Estimated by a model fitted to DFT

Q: What does surrogate r2SCAN+rVV10 give for Mo2B(001)/ZnAl2O4(100) (remark: this method failed a lab check: work of separation)?
A: The work of separation is 3.5 J/m2.

Q: What does surrogate r2SCAN+rVV10 give for LaPt2(110)/LaGaO3(100) (remark: this method failed a lab check: work of separation)?
A: The work of separation is 2.1 J/m2.

Q: What does surrogate r2SCAN+rVV10 give for P21/c Pd7Se2(100) on Pmc21 AlInN2(010) [wurtzite (10-10)] (remark: this method failed a lab check: work of separation)?
A: The work of separation is 2.2 J/m2.

Task: estimate the surrogate r2SCAN+rVV10 result for TaNi2(112)/HfSi(210).
Answer: work of separation 3.9 J/m2

Q: What does surrogate r2SCAN+rVV10 give for Fm-3m CoO(100) on P4/nmm LaSF(001)?
A: The work of separation is 0.7 J/m2.

Task: estimate the surrogate r2SCAN+rVV10 result for Ga(100)/SnSb2Te4(0001) (remark: this method failed a lab check: work of separation).
Answer: work of separation 0.5 J/m2

Task: estimate the surrogate r2SCAN+rVV10 result for YSe(100)/CuInTe2(001) (remark: this method failed a lab check: work of separation).
Answer: work of separation 1.1 J/m2

Q: What does surrogate r2SCAN+rVV10 give for P4/nmm BiOI(001) on F-43m InSb(100)?
A: The work of separation is 0.2 J/m2.

Task: estimate the surrogate r2SCAN+rVV10 result for Li(111)/Mo5Si3(110).
Answer: work of separation 2.5 J/m2

Q: What does surrogate r2SCAN+rVV10 give for TiN(001) on Na2O(111) (antifluorite structure) (remark: this method failed a lab check: a work of adhesion's change between two substrates)?
A: The work of separation is 0.4 J/m2.

Q: What does surrogate r2SCAN+rVV10 give for Bi2Te3(0001)/Ba2Bi2O5(10-1)?
A: The work of separation is 0.3 J/m2.

Task: estimate the surrogate r2SCAN+rVV10 result for P4/mmm CoPt(101) on R3m GeTe(11-20) (remark: this method failed a lab check: work of separation).
Answer: work of separation 2 J/m2

Task: estimate the surrogate r2SCAN+rVV10 result for Fe2O3(10-11)/ThS2(011).
Answer: work of separation 1.4 J/m2

Q: What does surrogate r2SCAN+rVV10 give for TiC(100)/AlB2(10-12)?
A: The work of separation is 3.2 J/m2.

Q: What does surrogate r2SCAN+rVV10 give for Pbam Ru5Si3(010) on I4/mmm Ba2SnO4(001) (remark: this method failed a lab check: work of separation)?
A: The work of separation is 1.5 J/m2.

Q: What does surrogate r2SCAN+rVV10 give for GdSb(100)/ScGe2(010)?
A: The work of separation is 1.5 J/m2.